Surrogate-model predictions

surrogate r²SCAN+rVV10 predicts that the LiGa(110)/Mg2Si(110) interface (remark: this method failed a lab check: work of separation) has a work of separation of 1.6 J/m². surrogate r²SCAN+rVV10 gives Pm-3m Fe4N(100) on I41md NbAs(001) a work of separation of 4.6 J/m². surrogate r²SCAN+rVV10 predicts that the ScRh3(111)/Os(10-11) interface has a work of separation of 5.6 J/m². surrogate r²SCAN+rVV10 predicts that the Ag(100)/Ta(100) interface has a work of separation of 2.9 J/m². surrogate r²SCAN+rVV10 gives the ZrO2(001) (tetragonal zirconia structure)–Ce(001) interface (remark: this method failed a lab check: a work of adhesion's change between two substrates) a work of separation of 1.9 J/m². surrogate r²SCAN+rVV10 predicts that the FeAl6(111)/Ni2Si(100) interface has a work of separation of 3.8 J/m². surrogate r²SCAN+rVV10 gives I41/amd LuPO4(100) on P-3m1 MgBr2(0001) a work of separation of 0.2 J/m². surrogate r²SCAN+rVV10 predicts that the Zr-terminated ZrB2(0001) (aluminium diboride structure)–Li(110) interface (remark: this method has passed no lab check, and failed one on pairs that react) has a work of separation of 2.1 J/m². surrogate r²SCAN+rVV10 gives the MoP(10-11)/Nb2GaC(0001) interface a work of separation of 4.7 J/m². surrogate r²SCAN+rVV10 gives the TbMg(100)/NiGe(001) interface a work of separation of 3.1 J/m². surrogate r²SCAN+rVV10 gives Fm-3m ThP(100) on Fd-3m MgSc2S4(110) (remark: this method failed a lab check: work of separation) a work of separation of 0.9 J/m². surrogate r²SCAN+rVV10 gives CuZn(110) on Si-ended La2SiO5(010) (X1 oxyorthosilicate structure) (remark: this method failed a lab check: a work of adhesion's change between two substrates) a work of separation of 0.7 J/m². surrogate r²SCAN+rVV10 gives the MoN(10-10)/Cu3TaSe4(100) interface (remark: this method failed a lab check: work of separation) a work of separation of 1 J/m². surrogate r²SCAN+rVV10 predicts that the Ta5N6(10-10)/Ti(10-11) interface has a work of separation of 5.5 J/m². surrogate r²SCAN+rVV10 predicts that the Sm2O2S(0001)/MgGeP2(100) interface has a work of separation of 0.7 J/m². surrogate r²SCAN+rVV10 predicts that Fd-3m Si(100) on R-3 SbI3(0001) has a work of separation of 0.7 J/m². surrogate r²SCAN+rVV10 gives the CoPt(100)/TlSbTe2(11-20) interface (remark: this method failed a lab check: work of separation) a work of separation of 1.9 J/m². surrogate r²SCAN+rVV10 predicts that Imm2 Cu2SnTe3(101) on P-6m2 WN(0001) has a work of separation of 2.4 J/m². surrogate r²SCAN+rVV10 predicts that the Na2O(110)/CaF2(110) interface has a work of separation of 1.5 J/m². surrogate r²SCAN+rVV10 predicts that the CoSi2(111) (fluorite structure)–Fe(110) interface (remark: this method has passed no lab check, and failed one on pairs that react) has a work of separation of 3.8 J/m². surrogate r²SCAN+rVV10 gives the GdSb(100)/LaBr3(11-20) interface (remark: this method failed a lab check: work of separation) a work of separation of 0.5 J/m². surrogate r²SCAN+rVV10 predicts that Pm-3m YB6(111) on P63/mmc Cd(0001) has a work of separation of 0.9 J/m². surrogate r²SCAN+rVV10 predicts that the CoGa(110)/Li(110) interface has a work of separation of 2.1 J/m². surrogate r²SCAN+rVV10 gives the V3Si(110)/SrPd5(0001) interface a work of separation of 4.8 J/m².